| compound | space group | theory | energy of formation [eV/atom] |
|---|---|---|---|
| Cu₃Li₂AsO₆ | Cm | ML-r2SCAN meta-GGA | -1.30 |
| Li4OF2 | P-31m | ML-r2SCAN meta-GGA | -2.60 |
| Li₃Be₃AlCd₃Ga₂O₁₂ | P1̄ | ML-r2SCAN meta-GGA | -2.22 |
| Zn₄P₂Se | P4₂/nmc | ML-r²SCAN+rVV10 | -0.38 |
| TaSiBi3O10 | Pm-3 | ML-r2SCAN meta-GGA | -1.91 |
| ReSiO | P3̄m1 | ML-r2SCAN meta-GGA | -1.12 |
| CaRe9Pt50 | P-62m | ML-r2SCAN meta-GGA | -0.10 |
| Cs₃FeI₃Br₂F | P1 | ML-r²SCAN+U+rVV10 | -1.56 |